Surrogate-model predictions

We ran ML-HSE on the complex formed by chromium substituting for silicon and a carbon-on-silicon antisite defect in 4H-SiC (space group P63mc) (remark: shallow levels aren't counted) and found that its trap level Et − Ev (0/+1) is 0.51 eV.

We ran ML-estimated HSE on the complex formed by sulfur substituting for oxygen and copper substituting for hafnium in m-HfO2 and found that its association energy for (Cu_Hf-S_O)^+1 from Cu_Hf^-1 + S_O^+2 (isolated defects minus complex) is 3.76 eV.